Estimated by a model fitted to DFT

Formula; Symmetry; Case; Functional; Result
hafnon (hafnium orthosilicate); -; gallium–chlorine defect pair (Ga_{O}–Cl_{i}); ML-hybrid DFT (HSE06); binding energy of the complex (positive means attraction) for (Ga_{O}–Cl_{i})[+6] formed from Ga_{O}[+5] + Cl_{i}[+1] -0.55 eV
2H-molybdenum(IV) sulfide; P63/mmc, #194; barium–phosphorus defect pair (Ba_{Mo}–P_{S}); ML-estimated hybrid DFT (HSE06); binding energy of the complex (positive means attraction) for (Ba_{Mo}–P_{S})[-1] formed from Ba_{Mo}[0] + P_{S}[-1] 0.7 eV
bixbyite yttrium(III) oxide; -; zinc–carbon defect pair (Zn_{Y}–C_{i}); surrogate hybrid DFT (HSE06); binding energy of the complex (positive means attraction) for (Zn_{Y}–C_{i})[0] formed from Zn_{Y}[-1] + C_{i}[+1] 1.58 eV
wurtzite zinc(II) oxide; -; beryllium–vacancy defect pair (Be_{Zn}–Va_{O}); surrogate hybrid DFT (HSE06); binding energy of the complex (positive means attraction) for neutral defects -0.2 eV
h-BN; P63/mmc; Al on B's site next to Mo on B's site; estimated hybrid DFT (HSE06); binding energy of the complex (positive means attraction) for (Al_{B}–Mo_{B})[-1] formed from Al_{B}[0] + Mo_{B}[-1] 0.9 eV
hafnium zirconate (HfZrO4); Pc, #7; aluminum–calcium defect pair (Al_{Zr}–Ca_{Hf}), atomically ordered alloy; ML-hybrid DFT (HSE06); binding energy of the complex (positive means attraction) for (Al_{Zr}–Ca_{Hf})[-1] formed from Al_{Zr}[-1] + Ca_{Hf}[0] 1.11 eV
4H-carborundum; P63mc, #186; hydrogen–sodium defect pair (H_{i}–Na_{i}); surrogate hybrid DFT (HSE06); binding energy of the complex (positive means attraction) for (H_{i}–Na_{i})[0] formed from H_{i}[-1] + Na_{i}[+1] 0.9 eV
monoclinic zirconium oxide; -; fluorine–nitrogen defect pair (F_{O}–N_{i}); ML-predicted hybrid DFT (HSE06); binding energy of the complex (positive means attraction) for (F_{O}–N_{i})[+3] formed from F_{O}[+1] + N_{i}[+2] -0.21 eV
β-gallia; C2/m, #12; indium–phosphorus defect pair (In_{Ga}–P_{O}); ML-estimated hybrid DFT (HSE06); binding energy of the complex (positive means attraction) for (In_{Ga}–P_{O})[+1] formed from In_{Ga}[0] + P_{O}[+1] -0.05 eV
zinc-blende indium(III) phosphide; -; magnesium–titanium defect pair (Mg_{In}–Ti_{In}); ML-hybrid DFT (HSE06); binding energy of the complex (positive means attraction) for (Mg_{In}–Ti_{In})[0] formed from Mg_{In}[-1] + Ti_{In}[+1] 0.31 eV
zinc-blende ZnS; F-43m; C on Zn's site next to Sn on Zn's site; ML-predicted hybrid DFT (HSE06); binding energy of the complex (positive means attraction) for neutral defects 1.06 eV
beta-Si3N4; P63/m; interstitial Fe next to interstitial O; ML-estimated hybrid DFT (HSE06); binding energy of the complex (positive means attraction) for (Fe_{i}–O_{i})[+2] formed from Fe_{i}[+2] + O_{i}[0] 1.22 eV
zinc-blende GaAs; F-43m; Te on As's site next to interstitial F; ML-estimated hybrid DFT (HSE06); binding energy of the complex (positive means attraction) for (Te_{As}–F_{i})[0] formed from Te_{As}[+1] + F_{i}[-1] 0.44 eV
α-gallium(III) nitride; -; oxygen–copper defect pair (O_{N}–Cu_{i}); ML-predicted hybrid DFT (HSE06); binding energy of the complex (positive means attraction) for neutral defects 1.18 eV
bixbyite indium sesquioxide; Ia-3, #206; silver–manganese defect pair (Ag_{In}–Mn_{In}); surrogate hybrid DFT (HSE06); binding energy of the complex (positive means attraction) for (Ag_{In}–Mn_{In})[+2] formed from Ag_{In}[+1] + Mn_{In}[+1] 0.43 eV
2H-tungsten(IV) selenide; P63/mmc, #194; phosphorus–silicon defect pair (P_{W}–Si_{W}); ML-estimated hybrid DFT (HSE06); binding energy of the complex (positive means attraction) for (P_{W}–Si_{W})[0] formed from P_{W}[0] + Si_{W}[0] 0.32 eV
cubic aluminium arsenide; -; sulfur–vacancy defect pair (S_{As}–Va_{Al}); ML-hybrid DFT (HSE06); binding energy of the complex (positive means attraction) for (S_{As}–Va_{Al})[+1] formed from S_{As}[+1] + Va_{Al}[0] 0.54 eV
sinoite (disilicon dinitride oxide); -; aluminum–titanium defect pair (Al_{Si}–Ti_{Si}); ML-estimated hybrid DFT (HSE06); binding energy of the complex (positive means attraction) for neutral defects 0.22 eV
zinc-blende ZnSe; F-43m, #216; barium–barium defect pair (Ba_{Zn}–Ba_{Zn}); ML-predicted hybrid DFT (HSE06); binding energy of the complex (positive means attraction) for neutral defects 0.05 eV
carbon (C); Fd-3m, #227; zinc–copper defect pair (Zn_{C}–Cu_{i}); ML-predicted hybrid DFT (HSE06); binding energy of the complex (positive means attraction) for (Zn_{C}–Cu_{i})[-1] formed from Zn_{C}[-2] + Cu_{i}[+1] 3.63 eV
hexagonal lanthanum(III) oxide; -; chlorine–phosphorus defect pair (Cl_{O}–P_{La}); ML-hybrid DFT (HSE06); binding energy of the complex (positive means attraction) for (Cl_{O}–P_{La})[+5] formed from Cl_{O}[+3] + P_{La}[+2] 0.4 eV
indium gallium zinc oxide (InGaZnO4); P2/m, #10; rhenium–silicon defect pair (Re_{In}–Si_{Ga}), atomically ordered alloy; ML-predicted hybrid DFT (HSE06); binding energy of the complex (positive means attraction) for (Re_{In}–Si_{Ga})[+1] formed from Re_{In}[0] + Si_{Ga}[+1] 0 eV
rutile stannic oxide; -; lithium–antimony defect pair (Li_{Sn}–Sb_{Sn}); ML-hybrid DFT (HSE06); binding energy of the complex (positive means attraction) for (Li_{Sn}–Sb_{Sn})[-1] formed from Li_{Sn}[-2] + Sb_{Sn}[+1] 1.16 eV
θ-aluminium oxide; -; silver–carbon defect pair (Ag_{Al}–C_{O}); ML-estimated hybrid DFT (HSE06); binding energy of the complex (positive means attraction) for (Ag_{Al}–C_{O})[+1] formed from Ag_{Al}[-1] + C_{O}[+2] 4.01 eV
polar orthorhombic hafnium dioxide; Pca21, #29; silicon–beryllium defect pair (Si_{Hf}–Be_{i}); surrogate hybrid DFT (HSE06); binding energy of the complex (positive means attraction) for (Si_{Hf}–Be_{i})[-2] formed from Si_{Hf}[-2] + Be_{i}[0] 1.38 eV
zinc-blende boron monoarsenide; -; indium–cobalt defect pair (In_{B}–Co_{i}); ML-hybrid DFT (HSE06); binding energy of the complex (positive means attraction) for Fermi level at the conduction band minimum 0.07 eV
anatase titania; I41/amd, #141; nickel–tungsten defect pair (Ni_{Ti}–W_{Ti}); ML-predicted hybrid DFT (HSE06); binding energy of the complex (positive means attraction) for Fermi level in the middle of the gap 0.51 eV
zinc-blende SiGe; -; boron–carbon defect pair (B_{Ge}–C_{i}), atomically ordered alloy; ML-estimated hybrid DFT (HSE06); binding energy of the complex (positive means attraction) for (B_{Ge}–C_{i})[0] formed from B_{Ge}[-1] + C_{i}[+1] 1.36 eV
low quartz (silicon dioxide); -; zinc–zirconium defect pair (Zn_{Si}–Zr_{Si}); estimated hybrid DFT (HSE06); binding energy of the complex (positive means attraction) for (Zn_{Si}–Zr_{Si})[-2] formed from Zn_{Si}[-2] + Zr_{Si}[0] 0.04 eV
w-aluminium nitride; -; boron–cadmium defect pair (B_{Al}–Cd_{Al}); ML-predicted hybrid DFT (HSE06); binding energy of the complex (positive means attraction) for (B_{Al}–Cd_{Al})[+1] formed from B_{Al}[+1] + Cd_{Al}[0] 0.45 eV
wurtzite beryllia; P63mc, #186; hydrogen–potassium defect pair (H_{i}–K_{i}); estimated hybrid DFT (HSE06); binding energy of the complex (positive means attraction) for (H_{i}–K_{i})[-2] formed from H_{i}[-1] + K_{i}[-1] 0.01 eV
calcium difluoride (CaF2); Fm-3m, #225; silver–chlorine defect pair (Ag_{Ca}–Cl_{i}); estimated hybrid DFT (HSE06); binding energy of the complex (positive means attraction) for neutral defects 1.45 eV